Neural-network predictions for materials that may not exist (not calculations).

With ML-r2SCAN+rVV10 with HSE06 band edges, we obtain for R-3m PtCoO2(0001) on F-43m ZnTe(110) (remark: this method failed a lab check) an n-type Schottky barrier of 0.93 eV.

Calculations on P6_3/mmc Ru(0001) deposited on Fm-3m CaF2(111), coincidence cell 2 with ML-r2SCAN+rVV10 with HSE06 band edges (remark: this method failed a lab check) yield an n-type Schottky barrier of 3.68 eV.

Calculations on Fm-3m Au(111) deposited on P4_2/mbc SeO2(100) with ML-r2SCAN+rVV10 with HSE06 band edges (remark: this method failed a lab check) yield an n-type Schottky barrier of 0.82 eV.

Calculations on P6_3/mmc La(0001) deposited on P-3m1 Hf2N2S(0001) with ML-r2SCAN+rVV10 with HSE06 band edges (remark: this method failed a lab check) yield an n-type Schottky barrier of -0.16 eV.

With ML-r2SCAN+rVV10 with HSE06 band edges, we obtain for Pm-3m CoGa(110) on F-43m ZnSe(110) (remark: this method failed a lab check) an n-type Schottky barrier of 0.53 eV.

Calculations on Fm-3m Co2FeGa(110) deposited on Fm-3m Xe(111) with ML-r2SCAN+rVV10 with HSE06 band edges (remark: this method failed a lab check) yield an n-type Schottky barrier of 3.32 eV.

With ML-r2SCAN+rVV10 with HSE06 band edges, we obtain for Im-3m Ta(110) on F-43m ZnS(100) (remark: this method failed a lab check) an n-type Schottky barrier of 1.56 eV.

With ML-r2SCAN+rVV10 with HSE06 band edges, we obtain for Im-3m Li(100) deposited on Fm-3m BaF2(111) (remark: this method failed a lab check) an n-type Schottky barrier of 1.18 eV.

With ML-r2SCAN+rVV10 with HSE06 band edges, we obtain for I4/mmm VNi3(001) deposited on P4/nmm LaCuOSe(100), coincidence cell 4 (remark: this method failed a lab check) an n-type Schottky barrier of 1.21 eV.

With ML-r2SCAN+rVV10 with HSE06 band edges, we obtain for Pm-3m ErMg(110) on Pnma LaLuO3(100) (remark: this method failed a lab check; 4f levels left out) an n-type Schottky barrier of 1.95 eV.

With ML-r2SCAN+rVV10 with HSE06 band edges, we obtain for Pm-3m NdHg(111) on R-3m Ba3V2O8(01-12) (remark: this method failed a lab check; 4f levels left out) an n-type Schottky barrier of 0.50 eV.

With ML-r2SCAN+rVV10 with HSE06 band edges, we obtain for P-3m1 Ag2F(10-10) deposited on P2/c GdTaO4(010) (remark: this method failed a lab check; 4f levels left out) an n-type Schottky barrier of 2.33 eV.

Calculations on Pnnm NiSb2(010) on F-43m BP(110) with ML-r2SCAN+rVV10 with HSE06 band edges (remark: this method failed a lab check) yield an n-type Schottky barrier of 1.34 eV.

Calculations on C2/m Ni3Sn4(100) deposited on P4/nmm LaCuOS(102), coincidence cell 3 with ML-r2SCAN+rVV10 with HSE06 band edges (remark: this method failed a lab check) yield an n-type Schottky barrier of 1.69 eV.

With ML-r2SCAN+rVV10 with HSE06 band edges, we obtain for I4_1/amd Sn(100) deposited on P-3m1 SnS2(0001) (remark: this method failed a lab check) an n-type Schottky barrier of 0.27 eV.

Calculations on P4_2/mnm IrO2(100) deposited on P4_2/mnm SnO2(100) with ML-r2SCAN+rVV10 with HSE06 band edges (remark: this method failed a lab check) yield an n-type Schottky barrier of 0.27 eV.

With ML-r2SCAN+rVV10 with HSE06 band edges, we obtain for P63/m Nb3Te4(10-10) on Fd-3m C(111) (remark: this method failed a lab check) an n-type Schottky barrier of 3.89 eV.

With ML-r2SCAN+rVV10 with HSE06 band edges, we obtain for Im-3m Na(110) deposited on R-3m Bi2Te3(0001) (remark: this method failed a lab check) an n-type Schottky barrier of -0.98 eV.

With ML-r2SCAN+rVV10 with HSE06 band edges, we obtain for Fm-3m Co2MnSn(110) deposited on P4/nmm LaCuOS(001) (remark: this method failed a lab check) an n-type Schottky barrier of 1.94 eV.

With ML-r2SCAN+rVV10 with HSE06 band edges, we obtain for I4/mmm In(110) on P-421m BaS3(001) (remark: this method failed a lab check) an n-type Schottky barrier of 0.66 eV.

Calculations on P6/mmm TaB2(10-11) deposited on Fm-3m CaO(100) with ML-r2SCAN+rVV10 with HSE06 band edges (remark: this method failed a lab check) yield an n-type Schottky barrier of 2.10 eV.

With ML-r2SCAN+rVV10 with HSE06 band edges, we obtain for P4/mmm MnIr(110) deposited on Fddd Ag2SeO4(001) (remark: this method failed a lab check) an n-type Schottky barrier of 0.38 eV.

Calculations on R-3m Ti5Al2C3(0001) on R-3m Bi2Te2Se(0001) with ML-r2SCAN+rVV10 with HSE06 band edges (remark: this method failed a lab check) yield an n-type Schottky barrier of -0.75 eV.

With ML-r2SCAN+rVV10 with HSE06 band edges, we obtain for R-3m Y2C(0001) on Fm-3m Rb2PbCl6(100) (remark: this method failed a lab check) an n-type Schottky barrier of 0.13 eV.